Predictions of a model fitted to DFT for possibly hypothetical materials (not first-principles results):

When In₂FeCu₂ [I4₁/amd, tetragonal] is calculated with ML-r²SCAN, the bulk modulus B_0 is 95 GPa. When LaHfF₇ [P2₁/c, monoclinic] is calculated with ML-r²SCAN, the bulk modulus B_0 is 50.2 GPa.